Machine-learning estimates:

## HgTlNaSe2 [C2/m, monoclinic]
ML-r2SCAN+rVV10 results
mean electron mass: 0.3 m_e